Machine-learning estimates, not calculations

formula	theory	remark	work of separation [J/m²]
NiAl (110) bonded to WO3 (010)	ML-predicted r2SCAN+rVV10	this method failed a lab check: a work of adhesion's change between two substrates	1.3
Fd-3m Ge(110) on R-3m NaTlO2(10-14)	ML-predicted r2SCAN+rVV10	-	1
P-62m Pt2Ge(10-10) on C2/m Ca3V2O8(100)	ML-predicted r2SCAN+rVV10	this method failed a lab check: work of separation	1
F-43m BP(100) on I-4 BAsO4(100)	ML-predicted r2SCAN+rVV10	-	2.5
Nb5Te4 (110) [I4/m] deposited on Al (100) [Fm-3m]	ML-predicted r2SCAN+rVV10	-	1
Mo2GaC (10-10) [P63/mmc] deposited on Li2Te (110) [Fm-3m]	ML-predicted r2SCAN+rVV10	this method failed a lab check: work of separation	0.8
Au (111) [Fm-3m] deposited on CsCuO (110) [Cmcm]	ML-predicted r2SCAN+rVV10	this method failed a lab check: work of separation	0.5
Ba3V2O8 (0001) [R-3m] deposited on Se (10-10) [P3121]	ML-predicted r2SCAN+rVV10	-	0.4